Machine-learning estimates, not calculations

formula; symmetry; case; method; remark; result
4H-SiC; P63mc; Ge_Si-S_Si complex; surrogate HSE06; -; binding energy (positive if they attract) (Ge_Si(0) + S_Si(+2) → Ge_Si–S_Si(+2)) 0 eV
rhombohedral LaAlO3; -; C substituting for O next to In at an Al site; ML-HSE06; shallow levels aren't counted; +2/0 charge-state transition energy above the VBM 2.66 eV
zinc-blende GaSb; F-43m; phosphorus substituting for gallium beside indium on the gallium site; ML-predicted HSE06; -; binding energy evaluated at mid-gap 0.06 eV
β-Si3N4; -; substitutional S on the N site next to a single C interstitial; surrogate HSE06; shallow levels aren't counted; distance of the 0/-1 level below the conduction band 2.84 eV
litharge-type SnO; -; interstitially diffusing Pd [0]; ML-estimated HSE06; -; kinetic barrier to long-range diffusion 0.69 eV
SiO2; P3221; interstitial Al atoms [-1], α-quartz; surrogate r2SCAN; -; kinetic barrier to long-range diffusion 1.39 eV
zinc-blende CdTe; F-43m; F substituting for Te paired with Zr in place of one Cd atom; estimated HSE06; -; binding energy (positive if they attract) (Fermi level at mid-gap) -0.29 eV
antiferrodistortive SrTiO3; -; Hf in place of one Ti atom beside a Cu_Ti substitution; ML-estimated HSE06; -; complex binding energy for total charge -1 0.01 eV